## NiPaCl6 [P-31m]
ML-r²SCAN+U+rVV10 shifted to the HSE06 gap results
Abbe number: 31

## Sr2HfS4 [P2_1/m]
ML-r²SCAN+rVV10 results
predicted lowest direct bandgap: 2.9 eV

## Y2Co6B [Fm-3m]
ML-r²SCAN results
ε_2^inter(5 eV): 8.4

## Cd3Cu3O4F4 [R3m]
ML-r²SCAN results
mean sound velocity v_m: 2.5 km/s

## EuPt4Sb [F-43m]
ML-r²SCAN results
average interband ε₂ between 800 and 2500 nm: 36

## Mn2Au3Pd2 [C2/m]
ML-r²SCAN results
bandgap calculated with spin–orbit coupling (SOC): 0.0 eV

## Ta4Lu3Pt [P4/mmm]
ML-r²SCAN results
bulk modulus divided by modulus of rigidity: 2.4

## Sr3Pd2Ag2Zn4 [P-3m1]
ML-r²SCAN results
volume: 24 Å³ per atom

## Ca2Cu3Ga4Ge [P-4m2]
ML-r²SCAN results
ε_2^inter(3 eV): 12

## Ba2Cu3Zn2 [Cmcm]
ML-r²SCAN results
ε_2^inter(3 eV): 8

## Mg4Ru3Au [P4/mmm]
ML-r²SCAN results
θ_D: 368 K

## Ba2Zn7F18 [P-1]
ML-r²SCAN results
electron polaron mass: 1.2 m_e

## CuMg2(AsO4)2 [P-1]
ML-r²SCAN+U results
predicted lowest direct bandgap: 2.7 eV

## ZrNb15 [Pm-3m]
ML-r²SCAN results
average interband ε₂ between 800 and 2500 nm: 15

## Sr8Bi4Se3 [I4/mmm]
ML-r²SCAN+rVV10 results
electronic density of states N(E_F) with SO coupling: 0.38 per eV per atom

## Ac3Lu5O12 [P1]
ML-r²SCAN results
absolute value of the hydrostatic piezoelectric modulus d_h: 0.4 pC/N